Estimated by a model fitted to DFT

Task: estimate the ML-HSE result for Ta on B's site next to interstitial Mn in h-BN (P63/mmc) (remark: shallow levels aren't counted).
Answer: trap level Et − Ev (−1/−2) 5.53 eV

Task: estimate the ML-predicted HSE result for the Na–Zn complex (Na_Si–Zn_Si) in alpha-quartz SiO2 (remark: shallow levels aren't counted).
Answer: trap level Et − Ev (−3/−4) 4.45 eV

Task: estimate the ML-predicted HSE result for the Hf–S complex (Hf_Al–S_O) in α-Al2O3 (R-3c) (remark: shallow levels aren't counted).
Answer: trap depth Ec − Et (+1/0) 1.61 eV

Q: What does ML-predicted HSE give for Mn on Al's site next to interstitial Na in wurtzite AlN (P63mc)?
A: The binding energy of the complex (energy released on pairing) for Mn_Al⁺¹ + Na_i⁺¹ → (Mn_Al-Na_i)⁺² is -0.31 eV.

Q: What does ML-predicted r²SCAN give for vacancy-mediated Cu diffusion on the Zn sublattice in zinc-blende ZnS (q = -2)?
A: The migration barrier is 1.26 eV.

Q: What does surrogate r²SCAN give for Mn migration by the interstitial mechanism in Si2N2O (Cmc21) (orthorhombic, charge +1)?
A: The migration barrier is 0.37 eV.

Q: What does ML-predicted HSE give for the vacancy–N complex (v_Hf–N_i) in monoclinic HfO2 (P21/c)?
A: The binding energy of the complex (energy released on pairing) for neutral pair from neutral constituents is 4.99 eV.

Task: estimate the surrogate HSE result for the F–In complex (F_As–In_Ga) in zinc-blende GaAs.
Answer: binding energy of the complex (energy released on pairing) for F_As⁺² + In_Ga⁰ → (F_As-In_Ga)⁺² 0.32 eV